Estimated by a model fitted to DFT

1. tetragonal ZrO2, S interstitial [0]: ML-HSE06 kinetic barrier to long-range diffusion 0.97 eV
2. SiC (P63mc), I substituting Si and migrating via a Si vacancy carrying total charge +3, 4H: ML-estimated HSE06 energy barrier for diffusion (excluding formation) 6.33 eV
3. HfO2, As on interstitial sites, q = +1, polar orthorhombic: surrogate r2SCAN migration barrier 1.35 eV
4. ZnSe, diffusing Cr interstitials in the 0 charge state, zinc-blende: surrogate r2SCAN long-range migration barrier 0.61 eV
5. Al2O3, Cr interstitial in charge state +1, θ-phase: estimated r2SCAN kinetic barrier to long-range diffusion 0.43 eV
6. CaF2 (Fm-3m), Ca-site Lu with an adjacent Ca vacancy in charge state -1, fluorite-type: ML-predicted r2SCAN migration energy 2.91 eV
7. BeO, vacancy-assisted Sr on Be sites (with V_Be) in the -2 charge state, wurtzite: estimated r2SCAN rate-limiting migration barrier 2.39 eV
8. zinc-blende AlAs, +1 state of the W interstitial: ML-predicted HSE06 migration barrier 1.59 eV